Estimated by a model fitted to DFT

At the ML-predicted r2SCAN+rVV10 level, a film of cubic LaRh2(111) on cubic CoSi(111) shows a work of separation of 3.47 J/m². According to ML-predicted r2SCAN+rVV10, a film of rhombohedral Ni3Se2(01-12) on monoclinic Cu2SiS3(010) (remark: this method failed a lab check: work of separation) has a work of separation of 0.28 J/m². At the ML-predicted r2SCAN+rVV10 level, a film of inverse perovskite Ti3AlN(110) on orthorhombic CrB(010) shows a work of separation of 5.76 J/m². At the ML-predicted r2SCAN+rVV10 level, Pm-3m ScPd3(110) on Fm-3m NbC(100) shows a work of separation of 2.55 J/m². According to ML-predicted r2SCAN+rVV10, a film of orthorhombic SrSi6N8(100) on orthorhombic AlTaO4(010) has a work of separation of 2.94 J/m². At the ML-predicted r2SCAN+rVV10 level, a film of hexagonal Pt2Si3(10-10) on orthorhombic SrBi2Ta2O9(100) (remark: this method failed a lab check: work of separation) shows a work of separation of 1.59 J/m². According to ML-predicted r2SCAN+rVV10, a film of cubic HfB12(100) on cubic Ca(100) has a work of separation of 2.64 J/m². According to ML-predicted r2SCAN+rVV10, a film of hexagonal NdGa2(10-12) on cubic CdSe(110) (remark: this method failed a lab check: work of separation) has a work of separation of 1.45 J/m². At the ML-predicted r2SCAN+rVV10 level, a film of cubic InP(110) on monoclinic BaBiO3(111) shows a work of separation of 1.72 J/m². According to ML-predicted r2SCAN+rVV10, a film of antifluorite Rh2P(100) on cubic RbF(100) (remark: this method failed a lab check: work of separation) has a work of separation of 0.61 J/m². According to ML-predicted r2SCAN+rVV10, a film of cubic Cu3Au(100) on cubic Ba3SnO(110) has a work of separation of 1.29 J/m². At the ML-predicted r2SCAN+rVV10 level, a film of hexagonal NbB2(0001) on cubic Mg2Sn(111) (remark: this method failed a lab check: work of separation) shows a work of separation of 2.21 J/m². According to ML-predicted r2SCAN+rVV10, a film of TiAl3-type NbGa3(112) on cubic ZrN(100) has a work of separation of 2.01 J/m². At the ML-predicted r2SCAN+rVV10 level, P-6m2 WC(10-11) on P-6m2 MoP(10-11) shows a work of separation of 4.2 J/m². According to ML-predicted r2SCAN+rVV10, a film of hexagonal Ti2GaC(0001) on cubic SrS(100) (remark: this method failed a lab check: work of separation) has a work of separation of 1.31 J/m². At the ML-predicted r2SCAN+rVV10 level, Cmcm ZrSi2(021) on P-4m2 AlGaAs2(100) [zincblende (110)] (remark: this method failed a lab check: work of separation) shows a work of separation of 1.28 J/m². At the ML-predicted r2SCAN+rVV10 level, a film of SnSe(100) (Pnma) on tetragonal ZnF2(101) shows a work of separation of 0.4 J/m². At the ML-predicted r2SCAN+rVV10 level, a film of cubic ScPt(110) on sulvanite-type Cu3TaTe4(110) (remark: this method failed a lab check: work of separation) shows a work of separation of 1.22 J/m². According to ML-predicted r2SCAN+rVV10, a film of orthorhombic Ge2ON2(010) on cubic Ar(110) has a work of separation of 0.14 J/m². According to ML-predicted r2SCAN+rVV10, a film of orthorhombic Ag3Sn(100) on cubic K2SnCl6(111) (remark: this method failed a lab check: work of separation) has a work of separation of 0.3 J/m². According to ML-predicted r2SCAN+rVV10, Fm-3m Rh(100) on P63/mcm Ti5Si3(0001) has a work of separation of 5.28 J/m². At the ML-predicted r2SCAN+rVV10 level, a film of tetragonal InGaSb2(001) [zincblende (100)] on cubic PbTe(100) shows a work of separation of 0.68 J/m². According to ML-predicted r2SCAN+rVV10, a film of cubic YMg(100) on cubic ScSe(100) has a work of separation of 1.7 J/m². According to ML-predicted r2SCAN+rVV10, a film of L12 VRh3(111) on cubic ZrRh3(111) has a work of separation of 5.38 J/m².